compound	symmetry	theory	reflectivity for light of wavelength 633 nm [%]
Hf2CrY	P4/mmm	ML-r2SCAN meta-GGA	51